Estimates for ideal, clean interfaces

compound	functional	remark	work of separation [J/m²]
ZrSiS(001) grown on HfB12(100)	ML-predicted r²SCAN+rVV10	-	1.6
Mo5Si3(110) grown on Ar(111)	ML-predicted r²SCAN+rVV10	this method failed a lab check: work of separation	0.2
NbGa3(101) grown on Ta2B(211)	ML-predicted r²SCAN+rVV10	-	3.9
Fd-3m LaMg2(111) on Cmcm ZrSi2(010)	ML-predicted r²SCAN+rVV10	-	2.9
WC(10-10) grown on ScF3(110)	ML-predicted r²SCAN+rVV10	this method failed a lab check: work of separation	0.7
PdAs2(100) grown on CdSiAs2(101)	ML-predicted r²SCAN+rVV10	this method failed a lab check: work of separation	0.7
tetragonal MoO2(100) grown on Ru2Si(001)	ML-predicted r²SCAN+rVV10	-	1.7
Pm-3m Cu3Au(100) on I4/mmm ZrH2(112)	ML-predicted r²SCAN+rVV10	-	2.5
R-3m Ti8C5(01-12) on F-43m AlP(100)	ML-predicted r²SCAN+rVV10	this method failed a lab check: work of separation	2.5
Cu2SnS3(010) grown on ε-GaSe(0001)	ML-predicted r²SCAN+rVV10	-	0.2
P63mc Ru7B3(0001) on P42/nmc ZrO2(101)	ML-predicted r²SCAN+rVV10	this method failed a lab check: work of separation	2.2
R-3m PtCoO2(11-20) on R-3m RbHoSe2(10-14)	ML-predicted r²SCAN+rVV10	this method failed a lab check: work of separation	1.2
SnO2(100) grown on MnF2(110)	ML-predicted r²SCAN+rVV10	-	1.2
Ir(001) on a ScB2(10−11) substrate	ML-predicted r²SCAN+rVV10	this method has passed no lab check, and failed one on pairs that react	4.7
W2C(010) grown on SrSn(010)	ML-predicted r²SCAN+rVV10	-	2.3
VN(100) grown on Co2MnSi(111)	ML-predicted r²SCAN+rVV10	-	3.2
LaZn5(10-10) grown on ZnGeAs2(110)	ML-predicted r²SCAN+rVV10	this method failed a lab check: work of separation	2.1
tetragonal YSi2(101) grown on Ru(0001)	ML-predicted r²SCAN+rVV10	-	4
Be(0001) on TaSi2(0001) (C40 structure)	ML-predicted r²SCAN+rVV10	this method has passed no lab check, and failed one on pairs that react	3.1
Pm-3m ZrRu(110) on Fm-3m CeO2(111)	ML-predicted r²SCAN+rVV10	this method failed a lab check: work of separation	2.7
Pm-3m NiAl(111) on Fm-3m PbS(100)	ML-predicted r²SCAN+rVV10	this method failed a lab check: work of separation	1.6
I-42d CdSiAs2(101) on F-43m GaAs(110)	ML-predicted r²SCAN+rVV10	-	0.7
PtSb(10-10) grown on tetragonal BaTiO3(110)	ML-predicted r²SCAN+rVV10	this method failed a lab check: work of separation	0.7
I4/mcm Ir3Si(001) on P6/mmm TaB2(0001)	ML-predicted r²SCAN+rVV10	-	6.7
Ag(111) grown on Fe4N(100)	ML-predicted r²SCAN+rVV10	-	2.9
Ni(111) grown on Ti2C(110)	ML-predicted r²SCAN+rVV10	-	3.7
C2/m Gd3BiO3(100) on Fddd Ag2SO4(011)	ML-predicted r²SCAN+rVV10	-	1.7
MgTa2O6(100) grown on ZnWO4(010)	ML-predicted r²SCAN+rVV10	-	0.9
Mo5Ge3(110) grown on Mo3Te4(10-11)	ML-predicted r²SCAN+rVV10	-	1.9
PrCd(111) grown on SrTiO3(100)	ML-predicted r²SCAN+rVV10	this method failed a lab check: work of separation	2.2
Pb(111) on a PtSi(210) substrate	ML-predicted r²SCAN+rVV10	this method has passed no lab check, and failed one on pairs that react	1.3
Pd3Te2(010) grown on LaCuO3(10-14)	ML-predicted r²SCAN+rVV10	-	1.3